Crystal  Symmetry  Method  Spacing of the two lowest CBs [eV]
Ge4AsP7S28  Fddd  ML-r2SCAN+rVV10  0.00
Sc3Ti2TaO11 (scandium titanium tantalum oxide)  Pmc21  ML-DFT-r2SCAN  0.02
CsTlGa2Cl8 (cesium thallium gallium chloride)  R-3  ML-r2SCAN+rVV10  0.48
Ge18H14N8  P42/m  ML-r2SCAN+rVV10  0.09